# Output of a DFT surrogate for known or invented materials (not calculations)

[ML-r²SCAN+rVV10 with HSE06 band edges] C2/m NbSb2(10-1)/P-3m1 ZrSe2(0001) interface (remark: this method failed a lab check): n-type barrier height = 0.26 eV
[ML-r²SCAN+rVV10 with HSE06 band edges] Pm-3m ScPd3(100)/Fm-3m KI(100) interface (remark: this method failed a lab check): n-type barrier height = 1.66 eV
[ML-r²SCAN+rVV10 with HSE06 band edges] Pnma PtSi(101)/P-421m BaSe3(100) interface (remark: this method failed a lab check): n-type barrier height = 0.96 eV
[ML-r²SCAN+rVV10 with HSE06 band edges] P63/mmc AuSn(10-11)/Pmc21 AlGaN2(010) [wurtzite (10-10)] interface (remark: this method failed a lab check): n-type barrier height = 2.07 eV
[ML-r²SCAN+rVV10 with HSE06 band edges] Pmn21 WTe2(001)/P21/m V2O5(001) interface (remark: this method failed a lab check): n-type barrier height = 0.34 eV
[ML-r²SCAN+rVV10 with HSE06 band edges] Pm-3m LaZn(100)/P-4m2 AlInP2(112) [zincblende (110)] interface (remark: this method failed a lab check): n-type barrier height = 0.82 eV
[ML-r²SCAN+rVV10 with HSE06 band edges] I4/mmm MoSi2(001)/Pm-3m KZnF3(100) interface (remark: this method failed a lab check): n-type barrier height = 2.32 eV
[ML-r²SCAN+rVV10 with HSE06 band edges] Im-3m Fe(110)/Cmcm KCuO2(010) interface (remark: this method failed a lab check): n-type barrier height = 1.51 eV
[ML-r²SCAN+rVV10 with HSE06 band edges] P63/mmc Hf(0001) on P21/c NdCuS2(011) (remark: this method failed a lab check; 4f levels left out): n-type barrier height = 0.59 eV
[ML-r²SCAN+rVV10 with HSE06 band edges] Fm-3m VN(100)/R-3m Th3N4(0001) interface (remark: this method failed a lab check): n-type barrier height = 0.80 eV
[ML-r²SCAN+rVV10 with HSE06 band edges] Im-3m V(110)/P63mc AlN(0001)A interface, fit 2 (remark: this method failed a lab check): n-type barrier height = 2.64 eV
[ML-r²SCAN+rVV10 with HSE06 band edges] R-3m MoB2(01-12)/Pm-3m PbTiO3(100) interface (remark: this method failed a lab check): n-type barrier height = 0.35 eV